Machine-learning estimates for materials that may not exist (not simulated directly).

ML-r²SCAN run on Pr3Os4Fe12 (space group P63/mmc) finished: bulk modulus B0 = 146 GPa
ML-r²SCAN run on tetragonal Ba6SbP2Pd18Se3 (space group P-4) finished: bulk modulus B0 = 85 GPa
ML-r²SCAN run on Ni2AuGe (space group P21) finished: bulk modulus B0 = 167 GPa
ML-r²SCAN run on hexagonal O3BC3 (space group P63cm) finished: bulk modulus B0 = 15.1 GPa